Machine-learning estimates for materials that may not exist

1. Ag<sub>2</sub>TlF<sub>6</sub> (P2<sub>1</sub>/c): ML-r²SCAN figure of merit ρλ along the optimal transport axis 84 ×10⁻¹⁶ Ω m²
2. Li9Sc2Si4AgGe (R-3m): ML-r²SCAN figure of merit ρλ along the optimal transport axis 30 ×10⁻¹⁶ Ω m²